ML estimates (not calculations):

ML-HSE06+SOC predicts that the junction between In0.875Al0.125As0.0625P0.9375 and In0.25Al0.75As0.25P0.75 on a (001) GaAs substrate (remark: this method failed a lab check) has an electron barrier from the first layer into the second of 0.05 eV.

ML-HSE06+SOC predicts that the junction between In0.125Al0.6875Ga0.1875As0.875P0.125 and In0.1875Al0.0625Ga0.75As0.25P0.75 on a (001) Cd0.375Mg0.625Se substrate (remark: this method failed a lab check) has an electron barrier from the first layer into the second of -0.19 eV.

ML-HSE06+SOC gives the junction between Si0.5625Ge0.4375 and Si0.875Ge0.125 on a (110) Ge substrate (remark: this method failed a lab check) an electron barrier from the first layer into the second of -0.20 eV.

ML-HSE06+SOC gives Si0.15625Ge0.84375/AlAs0.5625P0.4375 on GaAs(110) (remark: this method failed a lab check) an electron barrier from the first layer into the second of -0.11 eV.

ML-HSE06+SOC gives the junction between Al0.3125Ga0.6875As and InAs on a (001) InAs substrate (remark: this method failed a lab check) an electron barrier from the first layer into the second of -0.47 eV.

ML-HSE06+SOC predicts that the junction between Zn0.75Mg0.25S0.0625Te0.9375 and In0.125Ga0.875As0.3125Sb0.6875 on a (001) GaSb substrate (remark: this method failed a lab check) has an electron barrier from the first layer into the second of -0.93 eV.

ML-HSE06+SOC predicts that the junction between In0.375Ga0.625As and Al0.875Ga0.125As0.8125Sb0.1875 on a (001) In0.375Al0.625As substrate (remark: this method failed a lab check) has an electron barrier from the first layer into the second of 0.68 eV.

ML-HSE06+SOC predicts that the junction between In0.4375Ga0.5625As and Al0.1875Ga0.8125As on a (001) In0.5Al0.5As substrate (remark: this method failed a lab check) has an electron barrier from the first layer into the second of 0.36 eV.

ML-HSE06+SOC predicts that the junction between Ge and AlAs0.8125Sb0.1875 on a (001) GaAs substrate (remark: this method failed a lab check) has an electron barrier from the first layer into the second of -0.09 eV.

ML-HSE06+SOC predicts that the junction between Al0.9375Ga0.0625P and Al0.1875In0.8125As0.75P0.25 on a (110) GaP substrate (remark: this method failed a lab check) has an electron barrier from the first layer into the second of -0.27 eV.

ML-HSE06+SOC gives the junction between In0.25Ga0.75As and In0.0625Ga0.9375P on a (001) GaAs substrate (remark: this method failed a lab check) an electron barrier from the first layer into the second of 0.32 eV.

ML-HSE06+SOC predicts that the junction between AlAs0.25P0.75 and In0.3125Al0.6875As on a (110) In0.75Al0.25P0.9375Sb0.0625 substrate (remark: this method failed a lab check) has an electron barrier from the first layer into the second of 0.44 eV.

ML-HSE06+SOC gives the junction between InSb and In0.375Al0.625Sb on a (001) GaSb substrate (remark: this method failed a lab check) an electron barrier from the first layer into the second of 0.62 eV.

ML-HSE06+SOC predicts that Al0.4375Ga0.5625As/GaAs on InP(110) (remark: this method failed a lab check) has an electron barrier from the first layer into the second of -0.41 eV.

ML-HSE06+SOC predicts that the junction between CdTe and Hg0.25Zn0.25Cd0.5Te on a (110) CdTe substrate (remark: this method failed a lab check) has an electron barrier from the first layer into the second of -0.32 eV.

ML-HSE06+SOC predicts that the junction between GaAs and In0.625Al0.375Sb on a (001) GaP substrate (remark: this method failed a lab check) has an electron barrier from the first layer into the second of -0.49 eV.

ML-HSE06+SOC predicts that the junction between Al0.875Ga0.125Sb and In0.8125Al0.1875P on a (001) InAs substrate (remark: this method failed a lab check) has an electron barrier from the first layer into the second of -0.71 eV.

ML-HSE06+SOC predicts that GaP/MgS0.875Te0.125 on Ge(110) (remark: this method failed a lab check) has an electron barrier from the first layer into the second of 0.37 eV.

ML-HSE06+SOC gives the junction between Al0.875Ga0.125As and In0.6875Al0.3125As0.75Sb0.25 on a (001) In0.045Ga0.955As substrate (remark: this method failed a lab check) an electron barrier from the first layer into the second of -0.33 eV.

ML-HSE06+SOC gives Hg0.125Zn0.875S0.375Te0.625/In0.125Al0.875As0.9375P0.0625 on Ge(110) (remark: this method failed a lab check) an electron barrier from the first layer into the second of 0.01 eV.

ML-HSE06+SOC gives the junction between Si0.0625Ge0.9375 and Ge on a (001) Si0.5Ge0.5 substrate (remark: this method failed a lab check) an electron barrier from the first layer into the second of 0.01 eV.

ML-HSE06+SOC gives Hg0.5625Zn0.4375S/In0.375Ga0.625As on AlAs0.75P0.25(001) (remark: this method failed a lab check) an electron barrier from the first layer into the second of 0.49 eV.

ML-HSE06+SOC predicts that the junction between In0.3125Ga0.6875As and In0.0625Al0.4375Ga0.5As0.3125P0.6875 on a (001) ZnTe substrate (remark: this method failed a lab check) has an electron barrier from the first layer into the second of 0.56 eV.

ML-HSE06+SOC predicts that the junction between GaAs and In0.4375Al0.5Ga0.0625P on a (110) Hg0.0625Zn0.9375S substrate (remark: this method failed a lab check) has an electron barrier from the first layer into the second of -0.32 eV.

ML-HSE06+SOC predicts that InAs/In0.5Al0.5As on AlP0.375Sb0.625(110) (remark: this method failed a lab check) has an electron barrier from the first layer into the second of 0.58 eV.

ML-HSE06+SOC gives the junction between Al0.375Ga0.625N and Mg0.125Zn0.875O on a (0001) AlN substrate (remark: this method failed a lab check) an electron barrier from the first layer into the second of -0.72 eV.

ML-HSE06+SOC predicts that the junction between Zn0.75Mg0.25Se and Al0.375Ga0.625As on a (110) InP substrate (remark: this method failed a lab check) has an electron barrier from the first layer into the second of -0.06 eV.

ML-HSE06+SOC gives the junction between ZnO and In0.0625Al0.875Ga0.0625N on a (0001) GaN substrate (remark: this method failed a lab check) an electron barrier from the first layer into the second of 1.29 eV.

ML-HSE06+SOC gives the junction between In0.3125Ga0.6875N and Al0.3125Ga0.6875N on a (0001) GaN substrate (remark: this method failed a lab check) an electron barrier from the first layer into the second of 1.19 eV.

ML-HSE06+SOC gives the junction between Ge and ZnS0.375Se0.625 on a (110) Si0.25Ge0.75 substrate (remark: this method failed a lab check) an electron barrier from the first layer into the second of 0.02 eV.

ML-HSE06+SOC gives the junction between Si0.875Ge0.125 and Si0.28125Ge0.71875 on a (001) Si substrate (remark: this method failed a lab check) an electron barrier from the first layer into the second of 0.22 eV.

ML-HSE06+SOC gives the junction between Al0.375Ga0.625N and In0.125Al0.875N on a (10−10) Al0.1875Ga0.8125N substrate (remark: this method failed a lab check) an electron barrier from the first layer into the second of 0.11 eV.